ML estimates for real and hypothetical materials (not simulated directly)

With ML-r²SCAN, we obtain for amorphous Al51C38Lu11 oxide (remark: a learned potential made the glass) a static dielectric constant of 7.36. With ML-r²SCAN, we obtain for amorphous As63Al37 oxide (remark: a learned potential made the glass) a static dielectric constant of 7.33. With ML-r²SCAN, we obtain for non-crystalline Sn0.48Zn0.21Mg0.17Si0.14O1.62 (remark: a learned potential made the glass) a static dielectric constant of 12.4. With ML-r²SCAN, we obtain for non-crystalline Sn0.47La0.25Ga0.15Si0.13O1.8 (remark: a learned potential made the glass) a static dielectric constant of 15.1. Calculations on non-crystalline La0.72Si0.28O1.64 with ML-r²SCAN (remark: a learned potential made the glass) yield a static dielectric constant of 19.7. Calculations on non-crystalline Al0.8Si0.16Ba0.04OxNy (N/(N+O) = 0.34) with ML-r²SCAN (remark: a learned potential made the glass) yield a static dielectric constant of 9.1. With ML-r²SCAN, we obtain for non-crystalline As15S70Sb15 (remark: a learned potential made the glass) a static dielectric constant of 11.5. Calculations on non-crystalline Hf0.75Al0.16In0.09O1.875 with ML-r²SCAN (remark: a learned potential made the glass) yield a static dielectric constant of 17.4.